{"compound": "cubic Ho3Ir4Ga4", "space_group": "I-43m", "method": "ML-revTPSS", "remark": "4f levels left out", "predicted E_g [eV]": 0.0}
{"compound": "triclinic Rb6Er2Se3S3", "space_group": "P1", "system": "(01-1) slab", "method": "ML-r2SCAN meta-GGA", "remark": "4f levels left out", "ionisation energy [eV]": 3.6}
{"compound": "monolayer WSi2N4 on NbS2", "method": "ML-r²SCAN+rVV10 with HSE06 band edges", "remark": "this method failed a lab check", "φ_Bn [eV]": 2.4}
{"compound": "β-Al0.5Ga1.5O3/β-In2O3 on β-Al0.75Ga1.25O3(−201)", "method": "an ML model of a dielectric-dependent hybrid + spin-orbit coupling", "remark": "this method failed a lab check", "CBO (β-In2O3 − β-Al0.5Ga1.5O3) [eV]": -1.5}
{"compound": "Pt2InSi2", "space_group": "C2/m", "system": "neutral Pt vacancy, Pt-rich", "method": "ML-r2SCAN meta-GGA", "formation energy [eV]": 2.1}
{"compound": "trigonal Pb3BiNiNb3O13", "space_group": "P31", "method": "ML-r2SCAN meta-GGA", "G [GPa]": 51}
{"compound": "cubic InAl3Sb4", "space_group": "P-43m", "system": "Hf_Al, under the most favorable growth conditions for the defect", "method": "ML-r²SCAN+rVV10 with HSE06 band edges", "remark": "further charges may be stable", "formation energy with the Fermi level at midgap [eV]": 1.9}
{"compound": "BaAu3P", "space_group": "P4/nmm", "method": "ML-r2SCAN meta-GGA", "intrinsic resistivity at 300 K [micro-ohm cm]": 64}
{"compound": "orthorhombic NiGe (001) with a cubic BaZrO3 (110) overlayer", "method": "ML-r²SCAN+rVV10", "remark": "this method failed a lab check", "work of separation per unit area [J/m^2]": 1.3}
{"compound": "rhombohedral MgTi3Zr4", "space_group": "R-3m", "method": "ML-r²SCAN, from the Fermi surface", "direction-averaged plasma frequency [eV]": 2.2}
{"compound": "Pnma Ca3AsN(100) on P-4m2 HgCdTe2(100) [zincblende (110)]", "method": "ML-r²SCAN+rVV10 with HSE06 band edges", "VBO (Ca3AsN − HgCdTe2) [eV]": 0.5}
{"compound": "film of Mo3Os on AlN (000-1)", "method": "ML-r²SCAN with HSE06 band edges", "remark": "this method failed a lab check", "φ_Bn [eV]": 2.4}
{"compound": "tetragonal palladium(IV) fluoride", "space_group": "P42/m", "method": "ML-r2SCAN meta-GGA", "ε(0)": 5.6}
{"compound": "triclinic Ca2PN3", "space_group": "P1", "method": "ML-r2SCAN meta-GGA", "bulk modulus B_0 [GPa]": 113}
{"compound": "CuAu(101) on LiTaO3(11−20) (lithium niobate structure)", "method": "ML-r²SCAN+rVV10 with HSE06 band edges", "φ_Bn [eV]": 1.5}
{"compound": "non-crystalline Ta0.46Zr0.28Sc0.19Ge0.07O2.13", "method": "ML-r²SCAN with HSE06's shift", "remark": "a learned potential made the glass; this method failed a lab check", "predicted Tauc-plot optical bandgap [eV]": 4.9}
{"compound": "non-crystalline Zr0.69Al0.29Y0.02O1.84", "method": "ML-r²SCAN+rVV10", "remark": "a learned potential made the glass", "ρ [g cm⁻³]": 5.0}
{"compound": "crystalline Ag3HfC4 on top of amorphous Al2O3, with 7 interfacial O atoms per nm²", "method": "ML-r2SCAN meta-GGA", "remark": "a learned potential made the glass; this method failed a lab check", "effective work function (EWF) [eV]": 4.9}
{"compound": "orthorhombic La2GeP", "space_group": "Cmcm", "method": "ML-HSE06 hybrid DFT", "predicted E_g [eV]": 0.0}
{"compound": "In0.3125Ga0.6875As/In0.125Al0.875As0.8125Sb0.1875 on InP(001)", "method": "ML-HSE06 + spin-orbit coupling", "remark": "this method failed a lab check", "CBO (In0.125Al0.875As0.8125Sb0.1875 − In0.3125Ga0.6875As) [eV]": 0.8}
{"compound": "YInO3/Sr0.5Pb0.5HfO3 heterojunction, strained to SrTiO3 (001)", "method": "an ML model of a dielectric-dependent hybrid + spin-orbit coupling", "remark": "this method failed a lab check", "CBO (Sr0.5Pb0.5HfO3 − YInO3) [eV]": -0.6}
{"compound": "largely disordered PtY on top of amorphous Al2O3", "method": "ML-r2SCAN meta-GGA", "remark": "a learned potential made the glass; this method failed a lab check", "effective work function (EWF) [eV]": 3.4}
{"compound": "orthorhombic Sn4H34C31", "space_group": "Cccm", "method": "ML-r2SCAN meta-GGA", "remark": "without LO-TO splitting", "highest optical phonon frequency at Γ [cm^-1]": 3253}
{"compound": "amorphous Zn0.9Al0.1O1.05/Si interface", "method": "ML-r²SCAN with hybrid band edges", "remark": "a learned potential made the glass; this method failed a lab check", "electron tunneling barrier [eV]": -0.7}